Estimates, from a fitted model

# ML-estimated bandgap [eV]; ML-estimated bulk modulus [GPa]; ML-estimated heat conductivity [W/m·K]; ML-estimated volume per atom [Å^3]
CoLiO4V = 2.1 100 2.67 10.5
C10H7.7V0.3 = 3.0 9.6 5.1 10.1
Mo0.9W0.1S0.28Se1.72 = 1.6 49.4 18.9 19.8
CsPbI1.96Br1.04 = 2.0 13.3 0.248 43
P-1 ScH11I2O6 = 3.9 17.8 1.42 12.9
NdO8RbTe3 = 3.4 39.4 1.09 17.6
CaGeLi2Se4 = 2.5 36.2 1.53 23
Nd9.85La0.15Se14O = 2.0 74 1.05 25
Sr1.8Mn1.2Ti2O5F4 = 2.5 102 1.80 12.8
Sr2V0.9Ta0.1N3 = 2.0 85 3.00 16.2
Cu0.04Ba0.96Sr2As2O8 = 4.2 77 1.98 14.7
Sr0.9Co0.1O = 3.3 98 2.23 16.6
Ga1.3Sb0.7Se0.15 = 0.60 56 6.5 25
Li2O11Ta4 = 4.3 141 3.73 11.4
HNb2O24P7Tl2 = 3.6 33.3 2.01 14.5
K3Na2La3Zn2Se9 = 2.7 27.8 1.04 29